Estimated by a model fitted to DFT

surrogate HSE06 predicts that the nearest-neighbour configuration of Mn at an interstitial site and Mn at an interstitial site in silicon (remark: shallow levels aren't counted) has a thermodynamic charge transition level (+2/+1) from the valence band of 0.69 eV. ML-estimated HSE06 gives Mg on Hf's site next to interstitial Cr in monoclinic HfO2 a binding energy of the pair in charge state -1 of 1.28 eV. ML-HSE06 gives the 0 state of Fe in interstitial configuration in C (diamond-cubic) a migration energy of 1.92 eV. ML-predicted HSE06 predicts that a nearest-neighbor pair of Ge on the Zr site and a F_O substitution in HfZrO4 (Pc) (an ordered alloy) (remark: shallow levels aren't counted) has a transition level above valence band (+1/-1) of 3.96 eV. ML-estimated HSE06 predicts that I on O's site next to P on Sr's site in tetragonal SrTiO3 (I4/mcm) (remark: shallow levels aren't counted) has a thermodynamic charge transition level (+6/+4) from the valence band of 0.59 eV. ML-estimated HSE06 gives the Al-on-Si substitution and one Sn atom in place of a host Si atom side by side in orthorhombic Si2N2O a binding energy (attraction positive) for Al_Si(-1) + Sn_Si(0) → Al_Si–Sn_Si(-1) of 0.01 eV. ML-estimated HSE06 predicts that the 1NN complex of an interstitial K atom with the F interstitial in diamond-cubic Ge has a binding energy at E_F = mid-gap of 0.58 eV. surrogate r2SCAN predicts that the +2 state of mobile interstitial Cr in InGaAs2 (P-4m2) (ordered zinc-blende) has a migration barrier of 0.64 eV. ML-estimated HSE06 predicts that Se occupying one Ge site in the first coordination shell of a single Si vacancy in zinc-blende SiGe (F-43m) (an ordered alloy) (remark: shallow levels aren't counted) has an energy of the 0/-1 transition above the valence band top of 0.62 eV. ML-HSE06 predicts that N on the S sublattice with an interstitial Ni atom as its nearest neighbour in molybdenite (MoS2) (P63/mmc) has a binding energy in the neutral charge state of 1.38 eV. ML-estimated HSE06 predicts that the first-neighbour pair formed by the H_i defect and the P-on-O substitution in wurtzite ZnO has a Fermi-level-dependent binding energy at the conduction band's bottom of 1.08 eV. ML-HSE06 gives the O-on-As substitution with the Cr_i defect as its nearest neighbour in zinc-blende GaAs (F-43m) an energy gain upon O_As(+1) + Cr_i(+1) → O_As–Cr_i(+2) of 0.13 eV. ML-estimated HSE06 gives substitutional Zn on the Zr sublattice beside an Ag atom occupying a Zr site in monoclinic ZrO2 a binding energy (positive if they attract) (Ag_Zr(0) + Zn_Zr(0) → Ag_Zr–Zn_Zr(0)) of 1.02 eV. ML-predicted HSE06 predicts that a nearest-neighbor pair of a vacancy on the Si site and Sc substituting for C in 4H-SiC (P63mc) (remark: shallow levels aren't counted) has a thermodynamic charge transition level (+1/0) from the valence band of 1.22 eV. estimated HSE06 gives the first-neighbour pair formed by an interstitial C atom and C at a site normally held by Sn in rutile SnO2 (remark: shallow levels aren't counted) a CBM-referenced depth of ε(+1/0) of 0.05 eV. surrogate HSE06 gives Be in place of one Al atom paired with Si substituting for Al in α-Al2O3 (R-3c) a binding energy (attraction positive) for Be_Al(0) + Si_Al(+1) → Be_Al–Si_Al(+1) of 0.24 eV. ML-predicted HSE06 predicts that C in interstitial configuration in the 0 charge state in GeO2 (α-quartz) has an activation energy for migration of 2.28 eV. ML-HSE06 predicts that a complex of a F atom occupying an O site and Mn substituting for Zr in zircon, ZrSiO4 has a binding energy in the neutral charge state of 3.93 eV. ML-predicted DFT-HSE06 predicts that a complex of an aluminum-on-silicon substitution and vanadium in an interstitial position in beta-N4Si3 has a binding energy Eb for EF at the VBM (positive if bound) of 0.97 eV. estimated HSE06 gives interstitial Cr atoms [+2] in zinc-blende ZnTe a migration barrier of 0.72 eV. surrogate HSE06 gives substitutional Zn on the Ga site with a single Ni atom replacing Ga as its nearest neighbour in zinc-blende GaP a binding energy (positive if they attract) (Fermi level at the valence band's top) of 0.21 eV. ML-r2SCAN gives I_O with a neighbouring V_O in the +1 charge state in Ga2O3 (C2/m) (β-phase) a hopping barrier for long-range diffusion of 3.74 eV. ML-estimated HSE06 gives the Se_P substitutional defect immediately neighbouring the As-on-In substitution in zinc-blende InP a binding energy (positive if they attract) (As_In(0) + Se_P(+1) → As_In–Se_P(+1)) of 0.59 eV. ML-estimated HSE06 gives the Li_i-Mn_i pair in bixbyite In2O3 a binding energy with pair and constituents neutral of 0.16 eV.